Output of a DFT surrogate (not first-principles results).

ML-r2SCAN+rVV10 predicts that triclinic Sb₂S₆O₂₁ in P1̄ has an energy of formation including the spin-orbit interaction of -1.34 eV/atom.
ML-hybrid DFT (HSE06) predicts that orthorhombic Y₂ZrO₅ in Cmcm has a predicted lowest direct energy gap with spin–orbit effects of 5.94 eV.
ML-HSE06+D3 gives Sn(NF6)2 in Fd-3m a V/N of 15.8 Å³ per atom.
ML-r2SCAN+rVV10 gives orthorhombic Ag₂HgGeTe₂S₂ in Fmm2 a Young's modulus of 36.5 GPa.
ML-r2SCAN+rVV10 gives cubic HgIn₅Se₈ in F4̄3m a total solar absorptance of an opaque surface of 74.5 %.
ML-r2SCAN+rVV10 gives Bi9Sb2PdO3 in R-3m a Young's modulus of 47.4 GPa.
ML-DFT (r2SCAN) gives tetragonal Co₃Pt₂Zn₃ in P4mm a μ_0M_s of 0.603 T.
ML-r2SCAN+rVV10 shifted to the HSE06 gap gives rhombohedral NiPtS₂Cl₂ in R3̄m an Abbe number (νd) of 6.9.
ML-DFT (r2SCAN) predicts that AuNb2 in P63/mmc has an imaginary part of the interband dielectric function at 1 eV of 53.4.
ML-DFT (r2SCAN) predicts that orthorhombic Zr₄Ag₁₆Te₃Ru in Pmm2 has a maximum plasma energy ħω_p of 3.20 eV.
ML-DFT (r2SCAN) gives Sr2ScGa4NiSn in Pnma a constant-volume specific heat capacity at 298 K of 0.318 J/(g K).
ML-DFT (r2SCAN) predicts that tetragonal Ca₈Zn₂Co₃Rh₂Au₂ in P4/mmm has a reflectance at a wavelength of 633 nm of 61.4 %.